Estimated by a model fitted to DFT

| Crystal | System | Method | Binding energy (positive if they attract) (Y_Hf(-1) + Li_i(-1) → Y_Hf–Li_i(-2)) [eV] |
|---|---|---|---|
| monoclinic HfO2 | 1NN complex of an interstitial Li atom with Y substituting for Hf | ML-estimated HSE06 | -0.02 |